1. Ti11C12 (P-1), neutral carbon vacancy defect, μ_C at the C-rich limit: ML-DFT (r2SCAN) formation energy 0.14 eV
2. glassy Se0.52Te0.32Ge0.16: ML-r2SCAN+rVV10 (remark: a learned potential made the glass) formation energy -0.04 eV/atom
3. Ta16S31 (R3m): ML-r2SCAN, quasi-harmonic to first order mean linear thermal expansion at 300 K by r2SCAN 10.8 10⁻⁶/K
4. Zn4SeS3 (I-42m): ML-DFT (r2SCAN) electronic permittivity by r2SCAN 5.66
5. glassy La0.46Si0.34Ti0.2O1.77: ML-r2SCAN+rVV10 (remark: a learned potential made the glass) formation energy -3.47 eV/atom
6. BaTaNbO6 (P-3m1): ML-DFT (r2SCAN) (remark: without LO-TO splitting) highest zone-center phonon 777 cm⁻¹
7. CH3O7PrAs (P43): ML-r2SCAN+rVV10 bulk modulus 54 GPa
8. La4ReAg (C2/c): ML-DFT (r2SCAN) formation energy -0.05 eV per atom
9. CdGaAsS (R3m), neutral Cd vacancy, Cd-rich: ML-r2SCAN+rVV10 formation energy 2.79 eV
10. Mg7Tl32Hg7Pt2Se32 (P21/c): ML-r2SCAN+rVV10 bulk modulus 32.4 GPa
11. InSiPS (R3m): ML-r2SCAN+rVV10 hole mass 0.48 m_e
12. La2Pt2InSn3 (Cm): ML-DFT (r2SCAN) plasma frequency 3.28 eV
13. ordered Hg0.75Zn0.25Te (I-42m), temperature: 300: ML-r2SCAN+rVV10 mean lattice thermal conductivity with one isotope of each element at 300 K by the Boltzmann equation in r2SCAN 0.60 W/(m K)
14. NaBTiGe2 (I-4m2), (112) surface: ML-DFT (r2SCAN) work function 3.98 eV
15. LaSn3/AlN (000-1) Schottky contact: ML-DFT (r2SCAN) interface energy 1.37 J/m²
16. In5V4Cr (P4/mmm): ML-DFT (r2SCAN) plasma frequency 2.44 eV